## Al2PdS4 (Fd-3m)
ML-r²SCAN results
states at the Fermi level: 0.33 per eV per atom

## Mg2Ba3Al5 (Cmc21)
ML-r²SCAN results
unscreened plasma energy of free electrons: 2.1 eV

## hexagonal Nb2AlC(0001) on top of hexagonal TaB2(0001)
ML-r2SCAN+rVV10 results
contact potential: -0.5 eV

## TaNi6Cu (Pbam)
ML-r²SCAN results
Young's modulus: 247 GPa

## Tl3SnAsP11 (Pbca)
ML-r²SCAN results
highest polar longitudinal frequency: 453 cm-1

## Cs2ScAlS4 (P1), at 300 K
ML-r2SCAN+rVV10 results
median speed (heat carriers): 1.7 km/s

## Sc3PtMg2Al3 (P-62m)
ML-r²SCAN results
hydrostatic bulk modulus: 83 GPa

## Mg4Ti11N14 (P41)
ML-r²SCAN results
least unscreened plasma energy over polarisations: 3.3 eV